Surrogate-model predictions

At the surrogate r2SCAN+rVV10 level, cubic ThN(100) grown on cubic Ir(100) shows an interfacial work of separation of 3.95 J/m2. According to surrogate r2SCAN+rVV10, P21/c Pd7Se2(001) on Cmcm ScSi(111) has an interfacial work of separation of 2.83 J/m2. According to surrogate r2SCAN+rVV10, Fm-3m CoSi2(111) on I-42d MgSiAs2(110) (remark: this method failed a lab check: work of separation) has an interfacial work of separation of 1.51 J/m2. At the surrogate r2SCAN+rVV10 level, R-3m RbNdSe2(10-14) on Pnnm RuSb2(110) shows an interfacial work of separation of 0.47 J/m2. At the surrogate r2SCAN+rVV10 level, cubic CsF(100) grown on half-Heusler YPtSb(100) shows an interfacial work of separation of 0.59 J/m2. At the surrogate r2SCAN+rVV10 level, hexagonal Ti(0001) grown on cubic CoGa(110) shows an interfacial work of separation of 4.51 J/m2. At the surrogate r2SCAN+rVV10 level, fcc Pt(111) grown on orthorhombic TlAgTe(001) (remark: this method failed a lab check: work of separation) shows an interfacial work of separation of 2.1 J/m2. According to surrogate r2SCAN+rVV10, cubic CrN(100) grown on orthorhombic FeSe2(101) has an interfacial work of separation of 0.86 J/m2.